A fitted model's guesses for possibly hypothetical materials.

compound; functional; remark; formation energy [eV/atom]
amorphous 37.2Ga₂O₃–45SnO₂–17.8La₂O₃ (mol%); ML-r2SCAN+rVV10; a learned potential made the glass; -2.32
amorphous Ti35Zr28Al37; ML-r²SCAN; a learned potential made the glass; -0.19
amorphous 80GeO₂–20TiO₂ (mol%); ML-r2SCAN+rVV10; a learned potential made the glass; -2.02
amorphous 91.3SiO₂–4.9B₂O₃–3.8La₂O₃ (mol%); ML-r2SCAN+rVV10; a learned potential made the glass; -2.99
amorphous 35.7Al₂O₃–60.1GeO₂–4.2Ga₂O₃ (mol%); ML-r2SCAN+rVV10; a learned potential made the glass; -2.43
a-Ba₀.₅₆Sr₀.₂₃B₀.₂₁O₀.₄₈₅N₀.₄₁₃; ML-r2SCAN+rVV10; a learned potential made the glass; -1.97
amorphous 66.7SiO₂–18Y₂O₃–15.3B₂O₃ (mol%); ML-r2SCAN+rVV10; a learned potential made the glass; -3.12
a-K₁₆Sn₅₅Te₂₉; ML-r2SCAN+rVV10; a learned potential made the glass; -0.21
a-Si₇₇C₂₃ (density 2.525 g/cm³); ML-r2SCAN+rVV10; a learned potential made the glass; 0.25
a-Sr₀.₇₃Y₀.₂₇O₀.₁₉₇N₀.₆₂₅; ML-r2SCAN+rVV10; a learned potential made the glass; -1.57
amorphous Fe₇₉B₁₇Ta₄ alloy; ML-r²SCAN; a learned potential made the glass; 0.05
amorphous 42.9Lu₂O₃–25.7GeO₂–18.6TiO₂–12.9SiO₂ (mol%); ML-r2SCAN+rVV10; a learned potential made the glass; -3.27
amorphous Nb₂₄In₇₆ alloy; ML-r2SCAN+rVV10; a learned potential made the glass; 0.08
amorphous 49.3Al₂O₃–50.7TiO₂ (mol%); ML-r2SCAN+rVV10; a learned potential made the glass; -3.25
amorphous 49SiO₂–26MgO–25GeO₂ (mol%); ML-r2SCAN+rVV10; a learned potential made the glass; -2.63
amorphous 48ZnO–14.3Ga₂O₃–22.9MgO–14.9TeO₂ (mol%); ML-r2SCAN+rVV10; a learned potential made the glass; -1.93